Formula  Symmetry  Case  Theory  Result
Mg2Zr3Ga5Fe20  P4mm  -  ML-r2SCAN meta-GGA  bulk modulus 122 GPa
KScSe2O8  P-3m1  (0001) surface, from the bulk band edges  ML-r2SCAN meta-GGA  ionization energy 6.63 eV